crystal, theory, remark, result
AlAs/In0.625Ga0.375As0.5Sb0.5 on InAs(001), ML-HSE06+SOC, this method failed a lab check, ΔEc (In0.625Ga0.375As0.5Sb0.5 relative to AlAs) -0.4 eV
"Al0.1875Ga0.8125N–In0.0625Al0.9375N heterointerface, (10−10) orientation, at the in-plane lattice constant of GaN", ML-HSE06+SOC, this method failed a lab check, ΔEc (In0.0625Al0.9375N relative to Al0.1875Ga0.8125N) 0.6 eV
"Ge0.875Sn0.125–Si0.8125Ge0.1875 heterointerface, (001) orientation, at the in-plane lattice constant of Si", ML-HSE06+SOC, this method failed a lab check, ΔEc (Si0.8125Ge0.1875 relative to Ge0.875Sn0.125) -0.2 eV
"In0.875Ga0.125As–In0.3125Al0.3125Ga0.375As heterointerface, (001) orientation, at the in-plane lattice constant of In0.6875Ga0.3125As", ML-HSE06+SOC, this method failed a lab check, ΔEc (In0.3125Al0.3125Ga0.375As relative to In0.875Ga0.125As) 0.5 eV
"In0.4375Ga0.5625As0.9375Sb0.0625–Hg0.5Zn0.5S0.3125Se0.6875 heterointerface, (001) orientation, at the in-plane lattice constant of InP", ML-HSE06+SOC, this method failed a lab check, ΔEc (Hg0.5Zn0.5S0.3125Se0.6875 relative to In0.4375Ga0.5625As0.9375Sb0.0625) -0.2 eV
In0.3125Al0.1875Ga0.5Sb/GaSb on GaSb(001), ML-HSE06+SOC, this method failed a lab check, ΔEc (GaSb relative to In0.3125Al0.1875Ga0.5Sb) -0.1 eV
"ZnSe–InAs heterointerface, (001) orientation, at the in-plane lattice constant of GaAs", ML-HSE06+SOC, this method failed a lab check, ΔEc (InAs relative to ZnSe) -0.8 eV
MgSe/GaAs0.8125P0.1875 on GaAs(001), ML-HSE06+SOC, this method failed a lab check, ΔEc (GaAs0.8125P0.1875 relative to MgSe) -0.3 eV
"Si0.34375Ge0.65625–Si0.03125Ge0.96875 heterointerface, (001) orientation, at the in-plane lattice constant of Ge", ML-HSE06+SOC, this method failed a lab check, ΔEc (Si0.03125Ge0.96875 relative to Si0.34375Ge0.65625) 0.2 eV
"Zn0.375Mg0.625S0.9375Te0.0625–Al0.5625Ga0.4375Sb heterointerface, (001) orientation, at the in-plane lattice constant of GaSb", ML-HSE06+SOC, this method failed a lab check, ΔEc (Al0.5625Ga0.4375Sb relative to Zn0.375Mg0.625S0.9375Te0.0625) 0.5 eV
"In0.125Al0.125Ga0.75N–GaSb heterointerface, (0001) orientation, at the in-plane lattice constant of GaN", ML-HSE06+SOC, this method failed a lab check, ΔEc (GaSb relative to In0.125Al0.125Ga0.75N) 0.0 eV
"GaAs–In0.4375Ga0.5625As heterointerface, (001) orientation, at the in-plane lattice constant of Zn0.625Cd0.375Se", ML-HSE06+SOC, this method failed a lab check, ΔEc (In0.4375Ga0.5625As relative to GaAs) -0.2 eV